1. HfMoAg (P4/nmm, No. 129): ML-r2SCAN absorption of a small sphere in water (400 to 700 nm) 9 μm²/μm³
2. Mn2NbAl15Fe12Pd6 (Cmmm, No. 65): ML-r2SCAN absorption of a small sphere in water (400 to 700 nm) 17 μm²/μm³
3. Sc3HfNi8 (R3m, No. 160): ML-r2SCAN absorption of a small sphere in water (400 to 700 nm) 16 μm²/μm³
4. La8Mg3PTe4 (R-3m, No. 166): ML-r²SCAN+rVV10 absorption of a small sphere in water (400 to 700 nm) 21 μm²/μm³